- monoclinic Cl11 N3 O2 Zn9 [Cc, #9]: ML-r2SCAN+rVV10 G 11.6 GPa
- tetragonal C4 Ce1 Pa3 [P4/mmm, #123]: ML-r²SCAN intrinsic resistivity at 300 K 52 μΩ cm
- cubic Au1 Ga1 Mg1 Sc1 [F-43m, #216]: ML-r²SCAN G 32.8 GPa
- orthorhombic Pd6 Pt1 Ru1 Sc8 Si5 [Cmmm, #65]: ML-r²SCAN predicted E_gap 0.00 eV
- monoclinic Ca1 I1 O2 Pu1 [P21/m, #11]: ML-r2SCAN+U, with HSE06's ε∞ static relative permittivity 11.6
- tetragonal Al3 As1 Ga4 P6 [P-4m2, #115], missing P atom: ML-DD-RSH-CAM (remark: further charges may be stable) (+/0) thermodynamic transition level above the valence band edge 1.41 eV
- rhombohedral C3 Ge2 Ta5 [R-3m, #166]: ML-r²SCAN intrinsic resistivity at 300 K 29.9 μΩ cm
- monoclinic Ge1 N6 Ti2 W1 [Cc, #9]: ML-r²SCAN static relative permittivity 37.2